Estimated by a model fitted to DFT

ML-predicted HSE06 predicts that Al on Y's site next to Cl on O's site in bixbyite Y2O3 (remark: shallow levels aren't counted) has a CBM-referenced depth of ε(+3/+1) of 5.14 eV.
ML-estimated HSE06 predicts that the nearest-neighbour configuration of Sr on the Al sublattice and F occupying one O site in α-Al2O3 has a neutral binding energy of 8.01 eV.
ML-estimated HSE06 gives Mo on La's site next to Na on La's site in hexagonal La2O3 a neutral-state association energy of 4.87 eV.
ML-estimated r2SCAN predicts that diffusing Mn interstitials in charge state +1 in MgO (space group Fm-3m) (rock-salt) has a long-range migration barrier of 0.39 eV.